Approximate values from a learned model for real and hypothetical materials (not simulated directly):

Calculations on amorphous As$_{28}$P$_{37}$Se$_{35}$ with ML-r2SCAN+rVV10 (remark: a learned potential made the glass) yield a Young's modulus E of 19.7 GPa.